Approximate values from a learned model for known or invented materials.

ML-r2SCAN+rVV10 gives a-B₀.₅₄₄N₀.₄₅₆:H (32 at.% H, 1.820 g/cm3) (remark: a learned potential made the glass) a mean bond length of 1.487 Å. ML-r2SCAN+rVV10 predicts that a-Al₃₃.₄Mg₁₁.₇O₄₁.₂N₁₃.₇ (remark: a learned potential made the glass) has a mean bond length of 1.887 Å. ML-r2SCAN+rVV10 gives amorphous titanium-carbon-nitrogen (53 at.% Ti, 29 at.% C and 18 at.% N, 2.249 g/cm3) (remark: a learned potential made the glass) a mean bond length of 2.111 Å. ML-r2SCAN+rVV10 gives amorphous B56Si44 at 2.279 g/cm³ (remark: a learned potential made the glass) a mean bond length of 2.011 Å. ML-r2SCAN+rVV10 predicts that a-Si-Te-La-O (cation ratio Si:Te:La = 48:39:13) (remark: a learned potential made the glass) has a mean bond length of 1.926 Å. ML-r2SCAN+rVV10 gives amorphous silicon-arsenic-selenium-sulfur (12 at.% Si, 31 at.% As, 23 at.% Se and 34 at.% S) (remark: a learned potential made the glass) a mean bond length of 2.303 Å. ML-r2SCAN gives amorphous Ni67P17Ta16 (remark: a learned potential made the glass) a mean bond length of 2.540 Å. ML-r2SCAN+rVV10 gives amorphous germanium-tellurium-selenium-sulfur (15 at.% Ge, 38 at.% Te, 20 at.% Se and 27 at.% S) (remark: a learned potential made the glass) a mean bond length of 2.462 Å. ML-r2SCAN+rVV10 predicts that a-Si₂₄.₉Nb₈.₁B₂.₁O₄₈.₇N₁₆.₂ (remark: a learned potential made the glass) has a mean bond length of 1.756 Å. ML-r2SCAN+rVV10 predicts that amorphous Ti21Se46Ta33 (remark: a learned potential made the glass) has a mean bond length of 2.666 Å. ML-r2SCAN+rVV10 predicts that amorphous P/B-doped SiO₂ (11 cation % P and 11 cation % B) (remark: a learned potential made the glass) has a mean bond length of 1.586 Å. ML-r2SCAN predicts that amorphous Ca73Ta14Zr13 (remark: a learned potential made the glass) has a mean bond length of 3.564 Å. ML-r2SCAN+rVV10 predicts that amorphous titanium-carbon-nitrogen (46 at.% Ti, 50 at.% C and 4 at.% N, 2.650 g/cm3) (remark: a learned potential made the glass) has a mean bond length of 1.946 Å. ML-r2SCAN+rVV10 predicts that amorphous Al53La24Na23 oxynitride with 50% N (remark: a learned potential made the glass) has a mean bond length of 2.199 Å. ML-r2SCAN+rVV10 predicts that a-Si-La-B-O (cation ratio Si:La:B = 59:29:12) (remark: a learned potential made the glass) has a mean bond length of 1.990 Å. ML-r2SCAN+rVV10 predicts that amorphous Ga57As30Hf13 oxide (remark: a learned potential made the glass) has a mean bond length of 1.899 Å.